compound  space group  case  theory  remark  result
a-Si₀.₄B₀.₃₅K₀.₂₅OxNy (N/(N+O) = 0.27)  -  -  ML-r2SCAN with HSE06's shift  a learned potential made the glass; this method failed a lab check  estimated optical band gap (Tauc) 5.34 eV
amorphous Ta67Te21Ti12 oxynitride with 34% N  -  -  ML-DFT (r2SCAN)  a learned potential made the glass  estimated band gap E_g including band-tail states 2.23 eV
amorphous Mg43La39Si12Hf6 oxide  -  -  ML-hybrid DFT (HSE06)  a learned potential made the glass  estimated band gap E_g including band-tail states 5.02 eV
P6/mmm LaZn5(10-10) on Ibam SiS2(010)  -  -  ML-r2SCAN+rVV10 with HSE06 band edges  this method failed a lab check  barrier height Φ_Bn 1.21 eV
a-Al₀.₅Ta₀.₅O₁.₄₅N₀.₃₆ gate dielectric on Si  -  -  ML-r2SCAN with hybrid band edges  a learned potential made the glass; this method failed a lab check  conduction band discontinuity (Al₀.₅Ta₀.₅O₁.₄₅N₀.₃₆ relative to Si) 0.55 eV
tetragonal LuPO₄(100) covered by cubic BP(110)  -  -  ML-r2SCAN+rVV10 with HSE06 band edges  -  valence band step from LuPO₄ to BP 3.95 eV
Na₃PSe₃S  #161  -  ML-DFT (r2SCAN)  -  electronic contribution to the dielectric constant from r2SCAN 4.46
interface of β-Al₁.₅In₀.₂₅Ga₀.₂₅O₃ with β-AlGaO₃ grown on β-Al₀.₂₅Ga₁.₇₅O₃(001)  -  -  an ML model of a dielectric-dependent hybrid with spin–orbit coupling  this method failed a lab check  conduction band step from β-Al₁.₅In₀.₂₅Ga₀.₂₅O₃ to β-AlGaO₃ 0.04 eV
LaCu₂/AlSb(001) interface  -  -  ML-DFT (r2SCAN)  -  interface energy E_int -0.80 J m-2
Rb5Li3UCr2F18  P1  -  ML-r2SCAN+U  without LO-TO splitting  highest phonon wavenumber at q = 0 (without LO–TO splitting) 609 1/cm
interface of β-Al₁.₂₅In₀.₅Ga₀.₂₅O₃ with β-Al₀.₂₅In₀.₂₅Ga₁.₅O₃ grown on β-Al₁.₂₅Ga₀.₇₅O₃(001)  -  -  an ML model of a dielectric-dependent hybrid with spin–orbit coupling  this method failed a lab check  conduction band step from β-Al₁.₂₅In₀.₅Ga₀.₂₅O₃ to β-Al₀.₂₅In₀.₂₅Ga₁.₅O₃ -0.38 eV
GePbO4  P21/c  (100) surface  ML-r2SCAN+rVV10  -  ionization potential 8.03 eV